Approximate values from a learned model for materials that may not exist (not first-principles results):

Task: estimate the ML-r²SCAN+rVV10 with HSE06 band edges result for lanthanum nitride (100)/indium phosphide (110).
Answer: valence offset (film less substrate) -0.01 eV